Formula, Symmetry, Case, Functional, IP [eV]
ordered Mg0.2Zn0.8Te0.8Se0.2, Imm2, "(100) surface, from the bulk band edges", ML-r2SCAN+rVV10, 5.57